Machine-learning estimates, not calculations

{"compound": "wurtzite GaN", "system": "Mn on Ga's site next to Mo on Ga's site", "method": "surrogate HSE06", "pair binding energy for a Fermi level at mid-gap [eV]": 0.95}
{"compound": "zinc-blende InP", "system": "nearest-neighbor pair of niobium at an indium site and substitutional beryllium on the indium sublattice", "method": "ML-estimated HSE06", "fixed-charge binding energy for Be_In(-1) + Nb_In(+2) → Be_In–Nb_In(+1) [eV]": 0.54}
{"compound": "monoclinic ZrO2", "system": "C on O's site next to W on Zr's site", "method": "estimated HSE06", "binding energy (attraction positive) for C_O(+6) + W_Zr(+2) → C_O–W_Zr(+8) [eV]": -1.92}
{"compound": "bixbyite In2O3", "space_group": "Ia-3", "system": "S on O's site next to interstitial H", "method": "estimated HSE06", "complex binding energy for total charge +5 [eV]": -1}